Surrogate-model predictions

P6$_{3}$/mmc Zr (0001) deposited on Fm-3m Ca (110); estimated r2SCAN+rVV10; work of separation W$_{sep}$: 1.7 J/m2
P-3m1 Sb$_{2}$Te (0001) deposited on Pnma ThSe$_{2}$ (001); estimated r2SCAN+rVV10 (remark: this method failed a lab check: work of separation); work of separation W$_{sep}$: 0.66 J/m2
Fm-3m Cu (111) deposited on Cmcm TaB (010); estimated r2SCAN+rVV10; work of separation W$_{sep}$: 4.17 J/m2
Pnma Co$_{2}$Si (100) deposited on F-43m LiAlGe (110); estimated r2SCAN+rVV10 (remark: this method failed a lab check: work of separation); work of separation W$_{sep}$: 3 J/m2
P2$_{1}$/c Pt$_{5}$Se$_{4}$ (001) deposited on Fm-3m CaTe (100); estimated r2SCAN+rVV10 (remark: this method failed a lab check: work of separation); work of separation W$_{sep}$: 0.84 J/m2
Cmcm BaZnOS (010) deposited on P4mm PbTiO$_{3}$ (100); estimated r2SCAN+rVV10; work of separation W$_{sep}$: 0.68 J/m2
R-3c Zr$_{3}$O (10-11) deposited on Pm-3m NdHg (110); estimated r2SCAN+rVV10; work of separation W$_{sep}$: 2.38 J/m2
Pm-3m VRh$_{3}$ (100) deposited on I4$_{1}$/amd WB (112); estimated r2SCAN+rVV10; work of separation W$_{sep}$: 5 J/m2
I4/mmm Pa(110) on P63/mmc NiSb(10-10); estimated r2SCAN+rVV10; work of separation W$_{sep}$: 2.88 J/m2
I4/mmm MoSi$_{2}$ (001) deposited on R3c LiNbO$_{3}$ (11-20); estimated r2SCAN+rVV10 (remark: this method failed a lab check: work of separation); work of separation W$_{sep}$: 1.68 J/m2
V (110)/anti-CdI2-type Ta$_{2}$C (0001); estimated r2SCAN+rVV10 (remark: this method has passed no lab check, and failed one on pairs that react); work of separation W$_{sep}$: 5.55 J/m2
Fm-3m Be$_{2}$C (111) deposited on Pmn2$_{1}$ AgCu$_{2}$PS$_{4}$ (010); estimated r2SCAN+rVV10; work of separation W$_{sep}$: 0.63 J/m2
Ni (001)/anti-CdI2-type Nb$_{2}$C (01−12); estimated r2SCAN+rVV10 (remark: this method has passed no lab check, and failed one on pairs that react); work of separation W$_{sep}$: 4.03 J/m2
P6$_{3}$/mmc Ru (10-11) deposited on Pm-3m TbHg (111); estimated r2SCAN+rVV10; work of separation W$_{sep}$: 3.79 J/m2
Pnma IrGe(011) on P63/mmc Sr(10-10); estimated r2SCAN+rVV10; work of separation W$_{sep}$: 2.46 J/m2
Pnma TiSi (001) deposited on Pnnm RuSb$_{2}$ (110); estimated r2SCAN+rVV10 (remark: this method failed a lab check: work of separation); work of separation W$_{sep}$: 1.5 J/m2
Pa-3 PdSb$_{2}$ (111) deposited on Fm-3m InTe (111); estimated r2SCAN+rVV10; work of separation W$_{sep}$: 1.69 J/m2
Cmcm Zr$_{3}$AlN (001) deposited on Cc BiScO$_{3}$ (010); estimated r2SCAN+rVV10 (remark: this method failed a lab check: work of separation); work of separation W$_{sep}$: 3.45 J/m2
Cmmm Ta$_{5}$B$_{6}$ (010) deposited on Fm-3m ScS (100); estimated r2SCAN+rVV10; work of separation W$_{sep}$: 2.52 J/m2
P6$_{3}$/mmc Ru (0001) deposited on F-43m GaAs (111)A; estimated r2SCAN+rVV10 (remark: this method failed a lab check: work of separation); work of separation W$_{sep}$: 2.58 J/m2
Pnma SrCO$_{3}$ (100) deposited on P6$_{3}$/mmc BN (0001); estimated r2SCAN+rVV10; work of separation W$_{sep}$: 0.36 J/m2
P-3m1 Sb2Te(0001) on P21/c LaVO4(001); estimated r2SCAN+rVV10 (remark: this method failed a lab check: work of separation); work of separation W$_{sep}$: 0.29 J/m2
Fm-3m AcH$_{2}$ (111) deposited on C2/m TaSb$_{2}$ (001); estimated r2SCAN+rVV10; work of separation W$_{sep}$: 1.84 J/m2
Fd-3m LaPt$_{2}$ (110) deposited on Pm-3m VRh$_{3}$ (100); estimated r2SCAN+rVV10; work of separation W$_{sep}$: 3.75 J/m2
P2$_{1}$/c Pd$_{7}$Se$_{2}$ (001) deposited on P3$_{1}$21 BeF$_{2}$ (10-10); estimated r2SCAN+rVV10 (remark: this method failed a lab check: work of separation); work of separation W$_{sep}$: 0.48 J/m2
P-62m SrP (10-10) deposited on P6$_{3}$/mmc InGaO$_{3}$ (0001); estimated r2SCAN+rVV10; work of separation W$_{sep}$: 1.78 J/m2
Fm-3m Cu (110) deposited on Pnma P$_{2}$O$_{5}$ (100); estimated r2SCAN+rVV10 (remark: this method failed a lab check: work of separation); work of separation W$_{sep}$: 0.4 J/m2
Pm-3m CoAl (100) deposited on I-42m Ag$_{2}$ZnSnS$_{4}$ (103); estimated r2SCAN+rVV10 (remark: this method failed a lab check: work of separation); work of separation W$_{sep}$: 3.52 J/m2
Fm-3m Rh$_{2}$P (100) deposited on R-3m Ba$_{2}$NF (10-14); estimated r2SCAN+rVV10 (remark: this method failed a lab check: work of separation); work of separation W$_{sep}$: 2.51 J/m2
P-6m2 NbN (10-11) deposited on Pnnm PtGe$_{2}$ (010); estimated r2SCAN+rVV10; work of separation W$_{sep}$: 2.9 J/m2
P4$_{2}$/mnm RuO$_{2}$ (100) deposited on F-43m TmNiSb (110); estimated r2SCAN+rVV10 (remark: this method failed a lab check: work of separation); work of separation W$_{sep}$: 2.91 J/m2
P4$_{2}$/mnm CoGa$_{3}$ (111) deposited on P6/mmm MgB$_{2}$ (10-11); estimated r2SCAN+rVV10; work of separation W$_{sep}$: 1.95 J/m2